Estimated by a model fitted to DFT

We ran ML-HSE06 on substitutional Sn on the Al site directly beside the S-on-N substitution in wurtzite AlN (remark: shallow levels aren't counted) and found that its 0/-1 thermodynamic level (from VBM) is 5.41 eV. We ran ML-HSE06 on Hf at a site normally held by Ce in the first coordination shell of the Se_O substitutional defect in cubic CeO2 (remark: shallow levels aren't counted) and found that its +2/0 charge-state transition energy above the VBM is 1.48 eV. We ran estimated HSE06 on Ca on the Zn sublattice adjacent to a single Lu atom replacing Zn in zinc-blende ZnTe (remark: shallow levels aren't counted) and found that its +1/-1 level relative to the VBM is 2.18 eV. When the 1NN complex of B on the Si sublattice with Y on the Si sublattice in α-quartz SiO2 (space group P3221) is calculated with ML-estimated HSE06 (remark: shallow levels aren't counted), the -1/-2 level relative to the VBM is 3.97 eV. We ran ML-HSE06 on interstitial potassium beside a carbon atom occupying an oxygen site in Cu2O (space group Pn-3m) (remark: shallow levels aren't counted) and found that its 0/-1 level relative to the VBM is 1.19 eV. We ran surrogate HSE06 on substitutional Mg on the B site as a nearest neighbour of interstitial K in bulk hexagonal BN (remark: shallow levels aren't counted) and found that its transition level above valence band (+2/+1) is 0.07 eV. When the Se_O-Ta_Hf pair in baddeleyite-type HfO2 is calculated with surrogate HSE06 (remark: shallow levels aren't counted), the (+3/+1) level measured from the valence band maximum is 1.56 eV. When the Sn_La-Cr_i complex in hexagonal La2O3 is calculated with surrogate HSE06 (remark: shallow levels aren't counted), the transition level above valence band (0/-1) is 3.87 eV. When a complex of an extra K atom between lattice sites and an interstitial Be atom at nearest-neighbour separation in c-Si is calculated with surrogate HSE06 (remark: shallow levels aren't counted), the E(+3/+1) − E_VBM is 0.03 eV. We ran estimated HSE06 on the nearest-neighbour configuration of the N-on-C substitution and one Zn atom in place of a host C atom in 4H-SiC (remark: shallow levels aren't counted) and found that its +2/+1 ionization level above the VBM is 0.22 eV. When C on Ga's site next to interstitial Fe in cubic GaAs is calculated with ML-predicted HSE06 (remark: shallow levels aren't counted), the ε(+2/+1) − E_V is 0.37 eV. We ran surrogate HSE06 on a Ca_Zr substitution paired with Zr substituting for O in monoclinic ZrO2 (space group P21/c) (remark: shallow levels aren't counted) and found that its ε(+2/0) above the valence band maximum is 3.5 eV. We ran ML-estimated HSE06 on a vacancy of Si next to interstitial Fe in orthorhombic Si2N2O (remark: shallow levels aren't counted) and found that its ε(-2/-3) referenced to the valence band edge is 4.8 eV. We ran ML-HSE06 on a complex of the Ga monovacancy and a single Ga atom replacing O at nearest-neighbour separation in monoclinic Ga2O3 (remark: shallow levels aren't counted) and found that its position of the +5/+4 level above the VBM is 0.62 eV. When a complex of an Al_O substitution and a Be atom at an interstitial site in θ-Al2O3 (space group C2/m) is calculated with surrogate HSE06 (remark: shallow levels aren't counted), the transition level above valence band (+1/-1) is 5.67 eV. We ran ML-predicted HSE06 on a C atom at an interstitial site beside Mg in place of one Ti atom in anatase TiO2 (remark: shallow levels aren't counted) and found that its (0/-1) level measured from the valence band maximum is 3.59 eV. We ran ML-estimated HSE06 on a nearest-neighbor pair of a phosphorus vacancy and a Se_P substitution in zinc-blende GaP (remark: shallow levels aren't counted) and found that its (0/-1) level measured from the valence band maximum is 1.76 eV. When Ga on Al's site next to Si on La's site in rhombohedral LaAlO3 is calculated with estimated HSE06 (remark: shallow levels aren't counted), the energy of the +1/-1 transition above the valence band top is 4.6 eV. When a single Fe interstitial in the first coordination shell of one Ag atom in place of a host Ga atom in wurtzite GaN is calculated with estimated HSE06 (remark: shallow levels aren't counted), the transition level above valence band (0/-1) is 2.03 eV. When a complex of As substituting for Zr and a Ga_Hf substitution in HfZrO4 (space group Pc) (an ordered alloy) is calculated with ML-estimated HSE06 (remark: shallow levels aren't counted), the thermodynamic charge transition level (-2/-4) from the valence band is 4.86 eV. We ran ML-HSE06 on substitutional S on the O site next to substitutional Ga on the Zn site in InGaZnO4 (space group P2/m) (an ordered alloy) (remark: shallow levels aren't counted) and found that its transition level above valence band (+3/+1) is 0.57 eV. We ran ML-predicted HSE06 on Li at an interstitial site adjacent to Si substituting for Zn in zinc-blende ZnS (space group F-43m) (remark: shallow levels aren't counted) and found that its thermodynamic +3/+1 level above the valence band is 1.74 eV. We ran surrogate HSE06 on the first-neighbour pair formed by one In atom in place of a host Y atom and the Ag-on-Y substitution in cubic Y2O3 (remark: shallow levels aren't counted) and found that its -2/-3 level, VBM-referenced is 5.65 eV. We ran estimated HSE06 on one Ga atom in place of a host Sc atom as a nearest neighbour of the P-on-Sc substitution in bixbyite Sc2O3 (remark: shallow levels aren't counted) and found that its thermodynamic charge transition level (-2/-3) from the valence band is 5.25 eV.